Surrogate-model predictions

formula; method; remark; work of separation [J/m2]
Im-3m Ta (100)/P63/m Nb3Se4 (10-10); ML-r2SCAN+rVV10; -; 2.28
Mo (110) bonded to NbO (110); ML-r2SCAN+rVV10; this method has passed no lab check, and failed one on pairs that react; 3.64
Mg(0001) on CaMoO4(001) (scheelite structure); ML-r2SCAN+rVV10; this method failed a lab check: a work of adhesion's change between two substrates; 0.75
Cmcm Fe3Al2Si4 (001)/P63/mmc Mg (10-10); ML-r2SCAN+rVV10; -; 2.07
W(110) on Sr-ended SrMoO3(001) (cubic perovskite structure); ML-r2SCAN+rVV10; this method has passed no lab check, and failed one on pairs that react; 1.43
R-3c Ni3C(11-23) on I4/mmm Ca2ZnN2(001); ML-r2SCAN+rVV10; this method failed a lab check: work of separation; 2.32
P6/mmm NbB2 (0001)/Cmcm CaTi2O4 (001); ML-r2SCAN+rVV10; -; 2.65
Cmce Ga (100)/R-3m PdCoO2 (0001); ML-r2SCAN+rVV10; -; 4.34
Al (001) bonded to ε-TaN-type TaN (10−11); ML-r2SCAN+rVV10; this method has passed no lab check, and failed one on pairs that react; 2.64
Ibam SiSe2 (010)/Pnnm CaCl2 (010); ML-r2SCAN+rVV10; -; 0.22
P63/mmc Ru(0001) on R-3m KHoS2(10-14); ML-r2SCAN+rVV10; this method failed a lab check: work of separation; 1.69
I4/mmm TiAl3(001) on P63/mmc Zr(0001); ML-r2SCAN+rVV10; -; 3.96
Cmc21 ZrGeTe4 (010)/Fm-3m Na2S (110); ML-r2SCAN+rVV10; -; 0.25
Im-3m V (100)/P4/mmm CuAu (001); ML-r2SCAN+rVV10; -; 4.75
R-3m GaGeTe(0001) on R-3m Cs2O(0001); ML-r2SCAN+rVV10; -; 0.31
Fm-3m LiCl (100)/F-43m InSb (110); ML-r2SCAN+rVV10; -; 0.2
Fm-3m LaH2 (111)/P4mm PbTiO3 (100); ML-r2SCAN+rVV10; this method failed a lab check: work of separation; 1.61
Cmcm CaAg (001)/Cmc21 MoP2 (010); ML-r2SCAN+rVV10; -; 1.88
Ccce AuSn4 (001)/Fm-3m CeO2 (111); ML-r2SCAN+rVV10; this method failed a lab check: work of separation; 0.92
I4/mmm TiAl3 (112)/Pm-3m ScPt3 (110); ML-r2SCAN+rVV10; -; 4.62
P63/mmc Zr(0001) on C2/m Pt3Si(110); ML-r2SCAN+rVV10; -; 5.07
Pnma Ni2Ge (100)/Pm-3n V3Ge (100); ML-r2SCAN+rVV10; -; 3.66
R-3c Ni3C (10-14)/P4/mmm FePt (101); ML-r2SCAN+rVV10; -; 3.79
Cmc21 Ag5SbS4(110) on I4/mcm KInTe2(100); ML-r2SCAN+rVV10; -; 0.75